Y2Ni3IrGe4 (space group P-4m2) by ML-r2SCAN → estimated Eg 0.00 eV
CsIrPrSe3 (space group Cmcm) by ML-r2SCAN+rVV10 (remark: 4f levels left out) → estimated Eg 0.00 eV
Sn3Ge4Si (space group P-43m) by ML-r2SCAN+rVV10 → estimated Eg 0.24 eV
SnTiS (space group #129) by ML-r2SCAN → estimated Eg 0.00 eV
Ag3Se2 (space group #204) by ML-r2SCAN → estimated Eg 0.00 eV
TiPd14Sn (space group P4/mmm) by ML-r2SCAN → estimated Eg 0.00 eV
Fe6GeO8 (space group R-3) by ML-r2SCAN+U → estimated Eg 1.92 eV
CaMn2O8 (space group #164) by ML-r2SCAN+rVV10 → estimated Eg 1.82 eV
K5MnZrTaO5F6 (space group P4) by ML-r2SCAN+U+rVV10 → estimated Eg 2.89 eV
TiV2O7 (space group #65) by ML-r2SCAN+U → estimated Eg 1.67 eV
ScMn3Al2MoAs4P (space group #8) by ML-r2SCAN+rVV10 → estimated Eg 0.00 eV
Ni7AlSb2P2 (space group #139) by ML-r2SCAN+rVV10 → estimated Eg 0.00 eV
PdCu3Zn2 (space group #123) by ML-r2SCAN → estimated Eg 0.00 eV
Cs3CaBr5 (space group I4/mcm) by ML-r2SCAN+U+rVV10 → estimated Eg 4.59 eV
Mg4Sc11Au7 (space group #46) by ML-r2SCAN → estimated Eg 0.00 eV
CaWN2 (space group #7) by ML-TASK → estimated Eg 0.38 eV
SrBaOF2 (space group P4/mmm) by ML-r2SCAN → estimated Eg 2.44 eV
La8Sb12Se29S5 (space group R-3m) by ML-r2SCAN+rVV10 → estimated Eg 0.44 eV
Sc3Ni4SnB4Ir8 (space group #12) by ML-r2SCAN → estimated Eg 0.00 eV
Ti3VZn4 (space group #164) by ML-r2SCAN → estimated Eg 0.00 eV
BaGa2SnSe6 (space group #15) by ML-r2SCAN+rVV10 → estimated Eg 0.46 eV
Ti2Pd9In (space group #123) by ML-r2SCAN → estimated Eg 0.00 eV
Rh2GeIn (space group #14) by ML-r2SCAN → estimated Eg 0.00 eV
Th3Ni (space group Cmcm) by ML-r2SCAN+rVV10 → estimated Eg 0.00 eV
Ag2AuSb (space group #139) by ML-r2SCAN → estimated Eg 0.00 eV
La2ScIn2 (space group #99) by ML-r2SCAN → estimated Eg 0.00 eV
C7H5ON (space group #2) by ML-TASK → estimated Eg 3.20 eV
Zr5Al3Ni10 (space group #71) by ML-r2SCAN → estimated Eg 0.00 eV
PbMn3Se4 (space group #221) by ML-r2SCAN+rVV10 → estimated Eg 0.10 eV
CrFe6Sb2Pt2 (space group #51) by ML-r2SCAN → estimated Eg 0.00 eV
Cu8Au2Si (space group #12) by ML-r2SCAN → estimated Eg 0.00 eV
CsTlZnB2O5 (space group #1) by ML-r2SCAN → estimated Eg 3.91 eV